Source of all values: a machine-learned model estimating the named method's output, not calculations or measurements. Some random noise has been added.

Within ML-estimated HSE06, the binding energy for the Cu_i defect adjacent to one Mg atom in place of a host Si atom in silicon (remark: all defects neutral) comes to 2.0 eV.
For an extra C atom between lattice sites adjacent to one O atom in place of a host Si atom in SiGe, ML-estimated HSE06 gives the neutral binding energy (referenced to the two isolated neutral defects, positive if pairing is favoured) as 3.0 eV.
At the ML-estimated HSE06 level, the binding energy (separated minus paired, all defects neutral) for one Zn atom in an interstitial position and Ca at a site normally held by Si in adjacent positions in the SiGe lattice is 2.3 eV.
Using ML-estimated HSE06, we find that the pair stabilization energy (energy saved by combining two neutral defects into a neutral complex) for the 1NN complex of a single Li atom replacing Ge with the Ba_Ge substitutional defect in germanium is 2.7 eV.
The ML-estimated HSE06 result for the stepwise interstitial binding energy of the N interstitial attached to the vacancy-centred Al3V cluster in silicon (remark: all defects neutral) is 4.90 eV.
For reference, the ML-estimated HSE06 cluster binding energy (isolated neutral vacancy and dopants minus the neutral cluster) for a cluster of one P and one Ga substituted next to a vacancy in silicon is 3.0 eV.
